These calculated values have been blurred a little, so none is exact

low quartz (SiO2), complex of Zr substituting for Si and the Si vacancy; approximate DFT-HSE06 (remark: a lower state of Zr_Si–v_Si(+1) may be missing; Zr_Si–v_Si can rearrange into a lower defect); transition level above valence band (+1/0) 1.02 eV
rutile TiO2 (space group #136), complex of H in an interstitial position and H in an interstitial position; approximate DFT-HSE06 (remark: sensitive to the host's soft mode); transition level above valence band (+2/0) 3.21 eV
w-AlN, complex of C substituting for N and the Al vacancy; approximate DFT-HSE06 (remark: C_N–v_Al(+5) can rearrange into a lower defect; C_N–v_Al(+5) may not be converged; C_N–v_Al(+4) can rearrange into a lower defect; C_N–v_Al(+4) may not be converged; C_N–v_Al can rearrange into a lower defect); transition level above valence band (+5/+4) -0.03 eV
quartz-type GeO2, complex of F substituting for O and Hf substituting for Ge; approximate DFT-HSE06 (remark: F_O–Hf_Ge(-1) has rearranged away from the named sites); transition level above valence band (+1/-1) 4.36 eV
zincblende GaAs (space group #216), complex of Si substituting for Ga and Te substituting for As; approximate DFT-HSE06; transition level above valence band (+2/0) 1.09 eV
hexagonal La2O3, complex of Al substituting for La and the O vacancy; approximate DFT-HSE06; transition level above valence band (+1/0) 4.41 eV
BN (space group #216), complex of Be substituting for B and C substituting for N; approximate DFT-HSE06; transition level above valence band (-1/-2) 3.01 eV
polar orthorhombic HfO2 (space group #29), complex of La substituting for Hf and Sc substituting for Hf; approximate DFT-HSE06 (remark: the host may rearrange around La_Hf–Sc_Hf(0)); transition level above valence band (0/-2) 1.95 eV